Estimated by a model fitted to DFT

ML-predicted HSE06 gives a hydrogen atom at an interstitial site next to interstitial sulfur in bulk 2H-MoS2 a binding energy (positive if they attract) (H_i(+1) + S_i(0) → H_i–S_i(+1)) of 0.83 eV. estimated HSE06 predicts that the +2 state of W in interstitial configuration in ZnSe [F-43m] (zinc-blende) has a migration barrier of 1.18 eV.